Estimated by a model fitted to DFT

cubic AcH2 (110)/orthorhombic BiTi8O7 (010) stack by ML-estimated r2SCAN+rVV10 → separation work 1.6 J/m^2
rhombohedral Sb (0001)/bcc K (100) stack by ML-estimated r2SCAN+rVV10 → separation work 0.6 J/m^2
β′-NbRu (101)/cubic antiperovskite Ca3PN (100) stack by ML-estimated r2SCAN+rVV10 (remark: this method failed a lab check: work of separation) → separation work 2.2 J/m^2
tetragonal Pd4Se (110)/orthorhombic PtSi (100) stack by ML-estimated r2SCAN+rVV10 → separation work 4 J/m^2
cubic MgSe (100)/cubic RuS2 (100) stack by ML-estimated r2SCAN+rVV10 → separation work 1.3 J/m^2
Fm-3m Ir(111) on I4/mmm Ca4Sb2O(001) by ML-estimated r2SCAN+rVV10 (remark: this method failed a lab check: work of separation) → separation work 2.1 J/m^2
cubic FeRh (110)/perovskite CaSnO3 (010) stack by ML-estimated r2SCAN+rVV10 (remark: this method failed a lab check: work of separation) → separation work 2.5 J/m^2
tetragonal NbAs (103)/tetragonal Ga2Te5 (100) stack by ML-estimated r2SCAN+rVV10 (remark: this method failed a lab check: work of separation) → separation work 0.6 J/m^2
hexagonal Zn (0001)/InSe (0001) (P6_3/mmc) stack by ML-estimated r2SCAN+rVV10 (remark: this method failed a lab check: work of separation) → separation work 0.3 J/m^2
hexagonal Hf2S (0001)/monoclinic Bi2O3 (010) stack by ML-estimated r2SCAN+rVV10 (remark: this method failed a lab check: work of separation) → separation work 2.9 J/m^2
P63/mmc Hf(10-10) on Fm-3m CaO(100) by ML-estimated r2SCAN+rVV10 (remark: this method failed a lab check: work of separation) → separation work 1.4 J/m^2
tetragonal Pd4Se (100)/rhombohedral BiFeO3 (11-20) stack by ML-estimated r2SCAN+rVV10 (remark: this method failed a lab check: work of separation) → separation work 1.7 J/m^2
orthorhombic FeB (210)/tetragonal V3B2 (110) stack by ML-estimated r2SCAN+rVV10 → separation work 4.8 J/m^2
hexagonal Pt2Si3 (10-10)/orthorhombic ScGe (010) stack by ML-estimated r2SCAN+rVV10 → separation work 2.2 J/m^2
Fm-3m Ag(111) on I-42d MgSiAs2(001) by ML-estimated r2SCAN+rVV10 (remark: this method failed a lab check: work of separation) → separation work 1.2 J/m^2
cubic NiMnSb (100)/chalcopyrite MgGeP2 (001) stack by ML-estimated r2SCAN+rVV10 (remark: this method failed a lab check: work of separation) → separation work 2.7 J/m^2
Nb (110)/Mo-ended Mo3Si (001) by ML-estimated r2SCAN+rVV10 (remark: this method has passed no lab check, and failed one on pairs that react) → ideal work of separation (W_sep) 4.3 J/m^2
wurtzite CuI (10-10)/cubic SrF2 (111) stack by ML-estimated r2SCAN+rVV10 → separation work 0.3 J/m^2
cubic Laves phase YPt2 (110)/cubic Y2O3 (110) stack by ML-estimated r2SCAN+rVV10 (remark: this method failed a lab check: work of separation) → separation work 1.8 J/m^2
cubic TaN (100)/hexagonal Mg (10-10) stack by ML-estimated r2SCAN+rVV10 → separation work 1.7 J/m^2
Pm-3m FeCo(110) on Imma BaAg2(011) by ML-estimated r2SCAN+rVV10 → separation work 2 J/m^2
bcc Li (110)/cubic TiPtGe (110) stack by ML-estimated r2SCAN+rVV10 (remark: this method failed a lab check: work of separation) → separation work 2.3 J/m^2
Mg (0001)/LiTaO3 (10−10) by ML-estimated r2SCAN+rVV10 (remark: this method failed a lab check: a work of adhesion's change between two substrates) → ideal work of separation (W_sep) 1.2 J/m^2
β-FeSi2 (010)/rock-salt KH (100) stack by ML-estimated r2SCAN+rVV10 → separation work 1 J/m^2
α-Al (100)/orthorhombic NiGe (101) stack by ML-estimated r2SCAN+rVV10 → separation work 2.8 J/m^2
Fd-3m MgCu2(100) on F-43m BAs(100) by ML-estimated r2SCAN+rVV10 (remark: this method failed a lab check: work of separation) → separation work 2.1 J/m^2
Fm-3m LaSe(100) on Fm-3m Ag(100) by ML-estimated r2SCAN+rVV10 → separation work 1.2 J/m^2
cubic ZrB12 (100)/TiSi2 (010) (Cmcm) stack by ML-estimated r2SCAN+rVV10 → separation work 4.1 J/m^2
P6222 NbSi2(0001) on Cmcm Pd3S(001) by ML-estimated r2SCAN+rVV10 → separation work 3.2 J/m^2
P63/mmc Ru(0001) on C2/m Ni3Sn4(001) by ML-estimated r2SCAN+rVV10 → separation work 3.5 J/m^2
orthorhombic Ag3AsS4 (010)/tetragonal CsN3 (100) stack by ML-estimated r2SCAN+rVV10 → separation work 0.4 J/m^2
trigonal ZrS2 (0001)/orthorhombic PtF4 (110) stack by ML-estimated r2SCAN+rVV10 → separation work 0.2 J/m^2